| Formula | Space group | Case | Functional | Remark | Result |
|---|---|---|---|---|---|
| Nd2Sm3CoGe6W4 | Cmmm | - | ML-DFT-r2SCAN | - | ρ(300 K) 98 μΩ cm |
| Ir2CaAs2 | P3221 | Pm_Ir defect | ML-r2SCAN+rVV10 with HSE06 band edges | further charges may be stable; 4f levels left out | (0/-) thermodynamic transition level above the valence band edge 0.18 eV |
| CuAg2SbSe4 | F222 | - | ML-r2SCAN+rVV10 | - | rigidity modulus 13.1 GPa |
| Pb4P6N12S | I-43m | P on Pb's site | ML-DFT-HSE06 | further charges may be stable | (0/-) thermodynamic transition level above the valence band edge 2.88 eV |